ML estimates for materials that may not exist (not simulated directly).

Ce₂CN (P4/mmm) was studied in ML-r²SCAN, where its reflectance dip wavelength equals 487 nm.